ML estimates (not simulated directly)

non-crystalline Hf0.58Bi0.26Lu0.16O1.79 by ML-r²SCAN+rVV10 (remark: a learned potential made the glass) => average nearest-neighbor bond length 2.177 Å
non-crystalline B–C–H (42 at.% B, 19 at.% C and 39 at.% H, 1.580 g/cm3) by ML-r²SCAN+rVV10 (remark: a learned potential made the glass) => average nearest-neighbor bond length 1.694 Å
non-crystalline As6Ba28Ge33Si33 by ML-r²SCAN+rVV10 (remark: a learned potential made the glass) => average nearest-neighbor bond length 2.904 Å
amorphous Ge55As11Te34 by ML-r²SCAN+rVV10 (remark: a learned potential made the glass) => average nearest-neighbor bond length 2.603 Å
non-crystalline Si0.58B0.33Li0.05Ga0.04O1.74 by ML-r²SCAN+rVV10 (remark: a learned potential made the glass) => average nearest-neighbor bond length 1.573 Å
non-crystalline Ba38C52Si10 (2.812 g/cm3) by ML-r²SCAN+rVV10 (remark: a learned potential made the glass) => average nearest-neighbor bond length 2.484 Å
non-crystalline Mg0.64Ta0.27Si0.05La0.04O1.475 by ML-r²SCAN+rVV10 (remark: a learned potential made the glass) => average nearest-neighbor bond length 2.033 Å
non-crystalline As14Bi35Se51 by ML-r²SCAN+rVV10 (remark: a learned potential made the glass) => average nearest-neighbor bond length 2.652 Å
non-crystalline Al0.82La0.18O1.5 by ML-r²SCAN+rVV10 (remark: a learned potential made the glass) => average nearest-neighbor bond length 1.991 Å
amorphous Ge28Sb26In19Se27 by ML-r²SCAN+rVV10 (remark: a learned potential made the glass) => average nearest-neighbor bond length 2.692 Å
non-crystalline Ge38Sb21Se41 by ML-r²SCAN+rVV10 (remark: a learned potential made the glass) => average nearest-neighbor bond length 2.557 Å
amorphous Hf51Sb25Nb16Si8 oxide by ML-r²SCAN+rVV10 (remark: a learned potential made the glass) => average nearest-neighbor bond length 2.039 Å
non-crystalline Ti0.77Al0.12In0.11O1.885 by ML-r²SCAN+rVV10 (remark: a learned potential made the glass) => average nearest-neighbor bond length 1.962 Å
amorphous S82La18 oxide by ML-r²SCAN+rVV10 (remark: a learned potential made the glass) => average nearest-neighbor bond length 1.888 Å
a-Ba17Co69Hf14 by ML-r2SCAN (remark: a learned potential made the glass) => average nearest-neighbor bond length 2.894 Å
non-crystalline As31Mg27Se42 by ML-r²SCAN+rVV10 (remark: a learned potential made the glass) => average nearest-neighbor bond length 2.455 Å
non-crystalline Ge22Se43Te35 by ML-r²SCAN+rVV10 (remark: a learned potential made the glass) => average nearest-neighbor bond length 2.509 Å
non-crystalline Ge0.81In0.12Ta0.07O1.975 by ML-r²SCAN+rVV10 (remark: a learned potential made the glass) => average nearest-neighbor bond length 1.830 Å
non-crystalline B41Ti59 by ML-r2SCAN (remark: a learned potential made the glass) => average nearest-neighbor bond length 2.570 Å
non-crystalline Si0.47Hf0.39W0.14O2.14 by ML-r²SCAN+rVV10 (remark: a learned potential made the glass) => average nearest-neighbor bond length 1.864 Å
non-crystalline Si0.6Ge0.4 by ML-r2SCAN (remark: a learned potential made the glass) => average nearest-neighbor bond length 2.495 Å
non-crystalline Al0.94Hf0.06OxNy (N/(N+O) = 0.06) by ML-r²SCAN+rVV10 (remark: a learned potential made the glass) => average nearest-neighbor bond length 1.836 Å
amorphous Hf51Ge49 oxynitride with 43% N by ML-r²SCAN+rVV10 (remark: a learned potential made the glass) => average nearest-neighbor bond length 2.032 Å
amorphous Ge23Te34Se43 by ML-r²SCAN+rVV10 (remark: a learned potential made the glass) => average nearest-neighbor bond length 2.505 Å
non-crystalline In0.51Si0.49O1.745 by ML-r²SCAN+rVV10 (remark: a learned potential made the glass) => average nearest-neighbor bond length 1.937 Å
amorphous Sn51Si37Hf6In6 oxide by ML-r²SCAN+rVV10 (remark: a learned potential made the glass) => average nearest-neighbor bond length 1.938 Å
non-crystalline Sr0.55Zr0.32Ge0.07Al0.06OxNy (N/(N+O) = 0.28) by ML-r²SCAN+rVV10 (remark: a learned potential made the glass) => average nearest-neighbor bond length 2.366 Å
non-crystalline W0.6Nb0.26P0.1Zr0.04O2.78 by ML-r²SCAN+rVV10 (remark: a learned potential made the glass) => average nearest-neighbor bond length 1.867 Å
non-crystalline H60Si16W10Zr14 (2.054 g/cm3) by ML-r²SCAN+rVV10 (remark: a learned potential made the glass) => average nearest-neighbor bond length 2.125 Å
amorphous Ta71La29 oxide by ML-r²SCAN+rVV10 (remark: a learned potential made the glass) => average nearest-neighbor bond length 2.163 Å
non-crystalline Ga25Hf5Se70 by ML-r²SCAN+rVV10 (remark: a learned potential made the glass) => average nearest-neighbor bond length 2.436 Å
amorphous Si80Ge13B7 oxide by ML-r²SCAN+rVV10 (remark: a learned potential made the glass) => average nearest-neighbor bond length 1.620 Å